Estimates, from a fitted model

Table. ML-estimated dielectric constant.
Rb2TeMo3O12 is 17
AgCr2KS7 is 10
Sr4ErB3O10 is 10
SnAlNbO6 is 20
Sn3ZrBaSe9 is 21
BiAsF8 is 10
Mo4Bi4O11 is 37
Ir5Sc2O13 is 16